Estimates, from a fitted model

# ML-estimated effective mass of electrons [m_e]; ML-estimated compression modulus [GPa]; ML-estimated Hill shear modulus [GPa]; ML-estimated thermal conductivity κ [W/(m K)]
AgCl5Pb2 | 1.0, 29, 11, 0.381
HfO3 (P63/mcm) | 1.6, 160, 76, 6.1
MgP (C2/m) | 0.36, 62, 37, 3.63
Zn3In3As5 | 0.063, 60, 31, 3.07
CoAs2.996Te0.004 | 1.1, 130, 90, 12.3
Cu1.45Tm0.935La0.165Sn0.45O4 | 4.2, 150, 67, 2.18
N0.75C2.25Br | 2.0, 10, 5.9, 3.25
Cl4Pd | 2.5, 16, 7.8, 3.26
Sn3N3.92O0.08 | 0.15, 170, 100, 26.7
MoTeO | 0.8, 56, 36, 10.5
Sn0.63Pb0.37Se | 0.071, 51, 26, 1.08
AsCdRb | 0.067, 29, 18, 2.14
As0.3P0.7 | 0.26, 29, 23, 13.7
Gd2S7Sc2Zn | 1.0, 79, 36, 1.33
AlCl4Tl | 0.80, 12, 5.5, 0.62
ordered Si0.5Sn0.5S2 (I-4) | 0.57, 21, 13, 2.29